Surrogate-model predictions

## orthorhombic Ta5B6(010)/cubic LaTe(100) interface
estimated r2SCAN+rVV10 results
work of separation: 2.4 J/m²

## orthorhombic YSi(001)/hexagonal Sc5Ge3(0001) interface
estimated r2SCAN+rVV10 results
work of separation: 2 J/m²

## cubic Mo3Ga(100)/cubic SrS(100) interface
estimated r2SCAN+rVV10 results
remark: this method failed a lab check: work of separation
work of separation: 1.1 J/m²

## cubic Yb(110)/tetragonal TiGa3(112) interface
estimated r2SCAN+rVV10 results
work of separation: 1.8 J/m²

## cubic Cu3TaSe4(110)/cubic KBr(100) interface
estimated r2SCAN+rVV10 results
work of separation: 0.4 J/m²

## Pm-3m HfIr3(110) on I-42d CuGaS2(101)
estimated r2SCAN+rVV10 results
remark: this method failed a lab check: work of separation
work of separation: 2.5 J/m²

## cubic ScPdSb(110)/half-Heusler DyNiSb(110) interface
estimated r2SCAN+rVV10 results
work of separation: 2.8 J/m²

## Fd-3m NdPt2(100) on Pm-3m ScAl3(100)
estimated r2SCAN+rVV10 results
work of separation: 3.2 J/m²

## tetragonal Sn(110)/tetragonal AgInSe2(110) interface
estimated r2SCAN+rVV10 results
remark: this method failed a lab check: work of separation
work of separation: 0.6 J/m²

## cubic MgAl2O4(100)/cubic CaS(100) interface
estimated r2SCAN+rVV10 results
work of separation: 1.5 J/m²

## Im-3m W(110) on Pnma ZrGe(001)
estimated r2SCAN+rVV10 results
work of separation: 3.5 J/m²

## tetragonal TaRu(101)/rhombohedral AgScO2(11-20) interface
estimated r2SCAN+rVV10 results
remark: this method failed a lab check: work of separation
work of separation: 2.8 J/m²

## monoclinic HfTe3(001)/tetragonal Rb2HgO2(101) interface
estimated r2SCAN+rVV10 results
remark: this method failed a lab check: work of separation
work of separation: 0.3 J/m²

## Pb(111) on BaSO4(100) (baryte structure)
estimated r2SCAN+rVV10 results
remark: this method failed a lab check: a work of adhesion's change between two substrates
work of separation: 0.4 J/m²

## cubic TiPtSn(110)/trigonal HfS2(0001) interface
estimated r2SCAN+rVV10 results
work of separation: 0.8 J/m²

## rhombohedral KLaS2(10-14)/cubic Ge(100) interface
estimated r2SCAN+rVV10 results
work of separation: 0.7 J/m²

## P6/mmm LaZn5(11-21) on R-3c Al2O3(01-12)
estimated r2SCAN+rVV10 results
remark: this method failed a lab check: work of separation
work of separation: 1.2 J/m²

## cubic PrB6(111)/trigonal Ni2In3(10-10) interface
estimated r2SCAN+rVV10 results
work of separation: 1.8 J/m²

## orthorhombic TlAgTe(101)/HfO2(011) (Pbca) interface
estimated r2SCAN+rVV10 results
work of separation: 0.9 J/m²

## α-Ti2Se(100)/tetragonal NbAs(001) interface
estimated r2SCAN+rVV10 results
work of separation: 4 J/m²

## orthorhombic Ag3Sn(001)/hexagonal Dy(0001) interface
estimated r2SCAN+rVV10 results
work of separation: 2.4 J/m²

## cubic YNiBi(110)/tetragonal PdS(110) interface
estimated r2SCAN+rVV10 results
work of separation: 1.9 J/m²

## trigonal CaMg2As2(0001)/chalcopyrite CaGeN2(110) interface
estimated r2SCAN+rVV10 results
work of separation: 1.3 J/m²

## Fm-3m NiSi2(111) on P-3m1 Ag2BaS2(0001)
estimated r2SCAN+rVV10 results
remark: this method failed a lab check: work of separation
work of separation: 1.1 J/m²

## hexagonal BaAgSb(0001)/trigonal SiO2(10-10) interface
estimated r2SCAN+rVV10 results
work of separation: 1.2 J/m²

## rhombohedral As(0001)/Cu3Au-type NbIr3(111) interface
estimated r2SCAN+rVV10 results
work of separation: 2.2 J/m²

## NaCl-type KI(110)/Th3P4-type Th3Sb4(110) interface
estimated r2SCAN+rVV10 results
work of separation: 0.5 J/m²

## cubic BaTe(100)/cubic Ca3BiN(100) interface
estimated r2SCAN+rVV10 results
work of separation: 0.8 J/m²

## hexagonal NbN(10-10)/hexagonal Co(10-10) interface
estimated r2SCAN+rVV10 results
work of separation: 2.8 J/m²

## cubic Ti2C(111)/ζ-Fe2N-type W2C(101) interface
estimated r2SCAN+rVV10 results
work of separation: 5.1 J/m²

## monoclinic Ta2Te3(20-1)/cubic KBr(100) interface
estimated r2SCAN+rVV10 results
remark: this method failed a lab check: work of separation
work of separation: 0.2 J/m²

## Pm-3m LiTl(100) on I41/amd TiO2(101)
estimated r2SCAN+rVV10 results
remark: this method failed a lab check: work of separation
work of separation: 1.6 J/m²